Estimated by a model fitted to DFT

ML-predicted HSE06 predicts that substitutional C on the Zn site paired with substitutional Si on the Te site in sphalerite zinc telluride (remark: shallow levels aren't counted) has a (2+/0) transition level above the valence band of 0.11 eV.
surrogate HSE06 gives substitutional P on the Si site paired with an interstitial Li atom in 4H-carborundum (remark: shallow levels aren't counted) a (2+/0) transition level above the valence band of 2.4 eV.
surrogate HSE06 gives an As substitutional paired with a Pt substitutional in diamond-cubic germanium (remark: shallow levels aren't counted) a (+/0) donor level above the valence band of 0.24 eV.
surrogate HSE06 predicts that a Ge substitutional paired with an interstitial Cl atom in diamond (carbon) (remark: shallow levels aren't counted) has a (+/0) donor level above the valence band of 2.88 eV.